# A fitted model's guesses for known or invented materials (not simulated directly)

Q: What does ML-r2SCAN meta-GGA give for Mn4V2Ga2Cu6Ru (P-4m2)?
A: The unscreened plasma frequency is 3.4 eV.

Q: What does ML-r2SCAN meta-GGA give for Mn10Nb8GaBi (Immm)?
A: The unscreened plasma frequency is 2.3 eV.

Q: What does ML-r2SCAN meta-GGA give for Ti9VZn6AgAu3 (P3m1, #156)?
A: The unscreened plasma frequency is 1.9 eV.

Task: estimate the ML-r2SCAN meta-GGA result for Sr3YRh (C2/m, #12).
Answer: unscreened plasma frequency 2.0 eV

Q: What does ML-r2SCAN meta-GGA give for Y4Rh3Cu (P4/mmm, #123)?
A: The unscreened plasma frequency is 4.7 eV.

Q: What does ML-r2SCAN meta-GGA give for YGa4CoSn3Rh5 (R-3m)?
A: The unscreened plasma frequency is 3.5 eV.

Q: What does ML-r2SCAN meta-GGA give for Ca2CuTaTe5 (Cmc21)?
A: The unscreened plasma frequency is 1.2 eV.

Q: What does ML-r2SCAN meta-GGA give for Zr3TiVW6 (Immm)?
A: The unscreened plasma frequency is 4.4 eV.